## Ru2Cu2O5 (No. 33)
ML-r2SCAN results
shear modulus G: 57 GPa

## Bi2As2Se3 (No. 166)
ML-r²SCAN+D4 results
shear modulus G: 21.7 GPa